Estimated by a model fitted to DFT

Q: What does ML-predicted r2SCAN+rVV10 give for tetragonal TiGa3(112) deposited on hexagonal GaN(11-20) (remark: this method failed a lab check: work of separation)?
A: The interfacial work of separation is 2.39 J m⁻².

Q: What does ML-predicted r2SCAN+rVV10 give for cubic MgPd(100) deposited on hexagonal TaSi2(0001)?
A: The interfacial work of separation is 3.48 J m⁻².

Q: What does ML-predicted r2SCAN+rVV10 give for Ag(111) on a ZnAl2O4(001) substrate (remark: this method failed a lab check: a work of adhesion's change between two substrates)?
A: The interfacial work of separation is 0.72 J m⁻².

Q: What does ML-predicted r2SCAN+rVV10 give for tetragonal CoSn2(110) deposited on orthorhombic PdF4(010) (remark: this method failed a lab check: work of separation)?
A: The interfacial work of separation is 4.52 J m⁻².

Q: What does ML-predicted r2SCAN+rVV10 give for cubic HfB12(110) deposited on cubic Bi2Sn2O7(110) (remark: this method failed a lab check: work of separation)?
A: The interfacial work of separation is 2.33 J m⁻².

Q: What does ML-predicted r2SCAN+rVV10 give for orthorhombic Ir2Si(010) deposited on cubic LuS(100)?
A: The interfacial work of separation is 3.09 J m⁻².

Q: What does ML-predicted r2SCAN+rVV10 give for fcc Cu(100) deposited on rhombohedral BaSnF6(11-20) (remark: this method failed a lab check: work of separation)?
A: The interfacial work of separation is 0.4 J m⁻².

Q: What does ML-predicted r2SCAN+rVV10 give for cubic HoTl(110) deposited on tetragonal ZrAl3(001)?
A: The interfacial work of separation is 2.2 J m⁻².

Task: estimate the ML-predicted r2SCAN+rVV10 result for cubic YSe(100) deposited on B2 PrMg(100).
Answer: interfacial work of separation 1.4 J m⁻²

Task: estimate the ML-predicted r2SCAN+rVV10 result for fcc Co(100) deposited on hexagonal YCu5(10-10).
Answer: interfacial work of separation 3.35 J m⁻²

Q: What does ML-predicted r2SCAN+rVV10 give for C15 MgCu2(110) deposited on cubic TaC(100)?
A: The interfacial work of separation is 2.44 J m⁻².

Task: estimate the ML-predicted r2SCAN+rVV10 result for hexagonal Tm(10-11) deposited on orthorhombic NiSi(111).
Answer: interfacial work of separation 3.75 J m⁻²